Properties predicted by machine learning for known or invented materials (not simulated directly)

[ML-DFT-r2SCAN] Cu2Pd5 (No. 15): current spin polarisation P = 25 %
[ML-DFT-r2SCAN] Sr2ZnAs (P4/nmm): ρ = 4.36 g/cm³
[ML-r2SCAN+rVV10] NaTc2USe4 (No. 23): E_CB2 − E_CB1 = 0.13 eV
[ML-r2SCAN+SOC] AlV3O9 (No. 15): conduction band spin splitting parameter α_c = 0.0000 eV Å
[ML-DFT-r2SCAN] Rh2Pt6Sn (No. 136): reflectance (λ = 650 nm) = 69.2 %
[ML-DFT-r2SCAN] YNi2As2 (I4/mmm): ratio of absorption cross-section to particle volume for a small sphere suspended in water at wavelengths of 400 to 700 nm = 18.9 μm²/μm³
[ML-r2SCAN+rVV10] SrScGaTe2S (No. 63): m_e* along c = 0.81 m_e
[ML-DFT-r2SCAN] ordered Ba0.4Ca0.6HfGe2Rh4 (No. 1): ⟨ε_2^inter⟩ (800–2500 nm) = 31.3
[ML-DFT-r2SCAN] GePt5 (P4/mmm): electronic density of states at the Fermi level N(E_F) = 0.83 per eV per atom
[ML-r2SCAN+rVV10] CdLaBr3 (No. 148): E_CB2 − E_CB1 = 0.07 eV
[ML-r2SCAN+rVV10 with HSE06 band edges] Pm-3m LaSn3(110) on Cmc21 Mg2PN3(100) (remark: this method failed a lab check): p-SBH = 2.16 eV
[ML-DFT-r2SCAN] CaGa2O4 (calcium gallate) (No. 4), (011) face: directionally averaged tensile surface stress = -0.17 N/m